Rough figures, taken from calculations and perturbed at random

Q: What does approximate HSE06 give for the N–F complex (NC–FC) in 4H-SiC?
A: The transition level above valence band (+2/0) is 2.36 eV.

Q: What does approximate HSE06 give for the vacancy–Hf complex (VO–HfLa) in hexagonal La2O3?
A: The transition level above valence band (+1/-2) is 5.09 eV.

Task: estimate the approximate HSE06 result for the Zr–Al complex (ZrY–AlY) in cubic Y2O3.
Answer: transition level above valence band (+1/0) 5.72 eV

Q: What does approximate HSE06 give for the P–La complex (PSi–LaHf) in hafnon (HfSiO4)?
A: The transition level above valence band (+1/0) is 0.08 eV.

Task: estimate the approximate HSE06 result for the N–La complex (NO–LaHf) in o-HfO2 in Pca21.
Answer: transition level above valence band (+2/+1) 1.46 eV

Q: What does approximate HSE06 give for the Cu–C complex (Cu_i–C_O) in α-Al2O3 (remark: the host may rearrange around C_O–Cu_i(-3); a level of C_O–Cu_i may be missing)?
A: The transition level above valence band (-1/-3) is 7.55 eV.

Q: What does approximate HSE06 give for an In vacancy (VIn) in zinc blende InP (remark: v_In(0) can rearrange into a lower defect; the host may rearrange around v_In(0); v_In can rearrange into a lower defect)?
A: The transition level above valence band (0/-1) is 0.62 eV.

Q: What does approximate HSE06 give for the In–In complex (InCd–InCd) in zinc blende CdTe in F-43m?
A: The transition level above valence band (+2/0) is 1.74 eV.

Task: estimate the approximate HSE06 result for the Ga–N complex (Ga_i–N_O) in beta-Ga2O3 (remark: N_O–Ga_i(+4) may not be converged).
Answer: transition level above valence band (+4/+2) 1.19 eV

Task: estimate the approximate HSE06 result for the Si–Sc complex (SiZr–ScZr) in monoclinic ZrO2 in P21/c (remark: the host may rearrange around Sc_Zr–Si_Zr(+1); the host may rearrange around Sc_Zr–Si_Zr(+2)).
Answer: transition level above valence band (+2/+1) 0.01 eV

Q: What does approximate HSE06 give for a sulfur divacancy (VS–VS) in 2H-MoS2?
A: The transition level above valence band (0/-1) is 0.38 eV.

Task: estimate the approximate HSE06 result for Si on Ge's site next to interstitial F in diamond-cubic Ge in Fd-3m.
Answer: transition level above valence band (+1/-1) -0.13 eV